Formula; Method; Remark; Result
amorphous Co64B36; ML-r2SCAN meta-GGA; "a learned potential made the glass; the modulus is about 15% above a fully relaxed glass's"; E 217 GPa
CuAlO₂ (011̄2) with a Pb (111) overlayer; ML-r2SCAN+rVV10 with HSE06 band edges; -; Schottky barrier Φn 1.38 eV
In₂O₃-ZnO-GeO₂ glass (molar ratio 41.8:41.1:17); ML-r2SCAN+rVV10; a learned potential made the glass; formation energy E_f -1.72 eV/atom
amorphous As28O41S31; ML-r2SCAN+rVV10; a learned potential made the glass; density 3.37 g/cm³